Hf5 Mg24 N24 Ru1 in P1, #1 by ML-r2SCANh -> formation energy per atom -1.11 eV atom⁻¹
Al2 Ba1 Ge2 S8 in P6_3cm, #185 by ML-r2SCAN -> static dielectric constant ε_0 10.3
PtY in contact with a-SiO2 by ML-r2SCAN (remark: a learned potential made the glass; this method failed a lab check) -> effective work function 3.27 eV
Be3 Pd2(010) surface in Cmcm, #63 by ML-r2SCAN -> work function Φ 4.61 eV
Ta5Nb5Si6 in Cm by ML-LDA -> rigidity modulus 115 GPa
MgNi6P4 in P-6m2 by ML-r2SCAN -> bulk elastic modulus 183 GPa
Cs1 K1 S2 Se1 Si1 in C2/m, #12 by ML-HSE06 -> predicted bandgap 3.64 eV
cubic Fe(100) on top of α-MoB(001), coincidence cell 2 by ML-r2SCAN+rVV10 (remark: this method failed a lab check) -> W_sep 4.97 J m⁻²
Sr2Au2Sn in Immm by ML-r2SCAN -> formation energy per atom -0.79 eV atom⁻¹
LiInTe2 (lithium indium telluride) in P3m1, #156 by ML-HSE06 -> clamped-ion dielectric permittivity ε(∞) 6.98
Ag1 In2 P1 Se2 in I-4m2, #119 by ML-r2SCAN+rVV10 -> isotope-pure κ_ph at room temperature, averaged over directions (BTE, r2SCAN) 1.25 W/m·K
O2 Sb4 Se1 in R-3m, #166 by ML-LDA -> bulk elastic modulus 52 GPa